To the reader: each result here is what a machine-learned model estimates the named functional would give, not a calculation or measurement. Some random noise has been added.

The neutral-pair binding energy for the hydrogen adatom with an extra vanadium atom on the monolayer as its nearest neighbour in single-layer tungsten diselenide, according to ML-predicted HSE06, is about 1.05 eV.
ML-predicted HSE06 predicts the neutral binding energy (referenced to the two isolated neutral defects, positive if pairing is favoured) for vanadium at a site normally held by Mo in the first coordination shell of the Mo vacancy in single-layer molybdenum diselenide to be 0.9 eV.
If ML-predicted HSE06 is used for the Au interstitial paired with the Ta interstitial (Au_i–Ta_i) in GaN, the resulting pair binding energy (positive means attraction) for neutral pair from neutral constituents is 2.13 eV.
In ML-predicted r²SCAN, the relaxed separation energy per unit area associated with tantalum(110) on zirconia(001) (tetragonal zirconia structure) with oxygen at an areal density of 7.7 nm^-2 trapped beneath the film (remark: not checked against measurements) is 1.3 J/m2.
Method: ML-predicted HSE06; property: association energy (neutral defects, positive means attraction); structure: Ta$_\text{Ge}$-Zr$_\text{Ge}$ in diamond-cubic Ge; value: 2.12 eV.
The value we adopt for the ML-predicted r²SCAN interfacial dopant segregation energy of a single titanium interstitial at the interface between VIr (relaxed from COD 2310206) and silicon(001) (remark: an idealized interface) is -2.2 eV.
At the ML-predicted HSE06 level, the binding energy of the complex for neutral defects (positive if bound) for Sr on La's site next to interstitial N in hexagonal La2O3 (P-3m1) is 0.99 eV.
The ML-predicted HSE06 functional places the binding energy of the complex for neutral defects (energy cost of separating the pair) for interstitial Ag next to interstitial Cr in HfO2 (Pca21) at 0.3 eV.
For a system consisting of a substitutional tellurium atom at the buried interface of amorphous niobium pentoxide-covered silicon(001) (remark: an idealized interface; a learned potential made the glass), the ML-predicted r²SCAN interface segregation energy (lowest-energy interface site minus semiconductor bulk site) is -0.9 eV.
Method: ML-predicted HSE06; property: binding energy (neutral pair relative to its separate neutral parts, positive if bound); structure: antimony on the S sublattice with the chromium adatom as its nearest neighbour in single-layer molybdenum disulfide; value: 1.95 eV.
Entry for Co on Ga's site next to Pd on Ga's site in wurtzite GaN (P63mc): ML-predicted HSE06 binding energy Eb (neutral defects, positive = bound) = 1.7 eV.
For a Ga-for-Zn substitution adjacent to a Ti-for-Zn substitution (Ga_Zn–Ti_Zn) in zinc telluride, the ML-predicted HSE06 binding energy (positive if they attract) (between neutral defects) is 0.5 eV.
[ML-predicted r2SCAN+rVV10] The relaxed film-substrate work of separation for cerium(001)/tantalum hemicarbide (01-12) (anti-CdI2 type) with 2.7 atoms/nm² of oxygen between film and substrate (remark: this method has passed no lab check, and failed one on pairs that react) is 3.26 J/m2.
Our ML-predicted HSE06 estimate of the Eb (positive = bound) for neutral pair from neutral constituents for a Na-on-Si substitution neighboring a F-on-O substitution in zircon (ZrSiO4) is 6.1 eV.
